Properties predicted by machine learning for known or invented materials (not first-principles results).

ML-r²SCAN run on Nb2EuCsO8 in C2/c finished: predicted energy band gap = 0.4 eV
ML-r2SCAN+D4 run on In2Zn3Y3 in P6322 finished: predicted energy band gap = 0.0 eV